Surrogate-model predictions

Crystal	Case	Theory	Remark	ε(−1/0) − E_v [eV]
monoclinic HfO₂	sodium incorporated on the hafnium sublattice neighboring lithium incorporated on the hafnium sublattice	ML-HSE06 hybrid DFT	shallow levels aren't counted	0.94